Q: What does ML-r2SCANh give for PbSn4Ni5Tl6O24 in R3?
A: The static permittivity is 15.4.

Q: What does ML-r²SCAN give for As2SeS2 in R-3m?
A: The static permittivity is 204.

Q: What does ML-r²SCAN give for LiSrN in P42/mmc?
A: The static permittivity is 13.0.

Task: estimate the ML-r²SCAN result for AuCu4In3Al2Y2S8 in P1.
Answer: static permittivity 22.2